# Neural-network predictions for real and hypothetical materials

Calculations on Al2Sr3O5Cl2 in No. 19 with ML-DFT-r2SCAN yield a predicted volume deformation potential of the minimum direct band gap of -4.95 eV.
With ML-r2SCAN+U, we obtain for Fe3NbMg6Sb2O18 in No. 11 a predicted volume deformation potential of the minimum direct band gap of 0.21 eV.
Calculations on HgSrTe4C4As4 in No. 82 with ML-DFT-r2SCAN yield a predicted volume deformation potential of the minimum direct band gap of 1.44 eV.
With ML-r2SCAN+rVV10, we obtain for C5H8BrN3 in No. 12 a predicted volume deformation potential of the minimum direct band gap of 0.40 eV.
Calculations on NiF5 in No. 57 with ML-r2SCAN+U+rVV10 yield a predicted volume deformation potential of the minimum direct band gap of 0.82 eV.
Calculations on In2CaP4 in Fdd2 with ML-r2SCAN+rVV10 yield a predicted volume deformation potential of the minimum direct band gap of -1.84 eV.
Calculations on C10H12O14Sc2 in No. 2 with ML-r2SCAN+rVV10 yield a predicted volume deformation potential of the minimum direct band gap of 1.12 eV.
Calculations on BiTa3(PO4)6 in R3 with ML-DFT-r2SCAN yield a predicted volume deformation potential of the minimum direct band gap of -1.26 eV.